* MgGeAs2(110) contacted by Fe3Si(110), fit 2: ML-r2SCAN+rVV10 with HSE06 band edges (remark: this method failed a lab check) Φ_Bn 0.53 eV
* CdAs2(100) contacted by CoAl(100): ML-r2SCAN+rVV10 with HSE06 band edges (remark: this method failed a lab check) Φ_Bn 0.09 eV
* RbDyO2(0001) contacted by Rh(100): ML-r2SCAN+rVV10 with HSE06 band edges (remark: this method failed a lab check; 4f levels left out) Φ_Bn 4.26 eV
* P63/mmc Ta4AlC3(0001) on Fm-3m Li3Sb(111): ML-r2SCAN+rVV10 with HSE06 band edges (remark: this method failed a lab check) Φ_Bn 0.13 eV
* Mg2Ge(111) contacted by MgAu(111): ML-r2SCAN+rVV10 with HSE06 band edges (remark: this method failed a lab check) Φ_Bn 0.16 eV
* Sr2In2O5(100) contacted by Ti2AlN(0001): ML-r2SCAN+rVV10 with HSE06 band edges (remark: this method failed a lab check) Φ_Bn 0.05 eV
* P6/mmm ZrB2(0001) on Pnma Cd2GeAs4(001): ML-r2SCAN+rVV10 with HSE06 band edges (remark: this method failed a lab check) Φ_Bn 0.63 eV
* tetragonal GeO2(100) contacted by Al(110): ML-r2SCAN+rVV10 with HSE06 band edges (remark: this method failed a lab check) Φ_Bn -0.15 eV